Surrogate-model predictions

Compound & Functional & Ideal work of separation [J/m²] \\
\hline
I4/mmm In(101) on P42/mnm Ti2N(111) & ML-estimated r2SCAN+rVV10 & 2.4 \\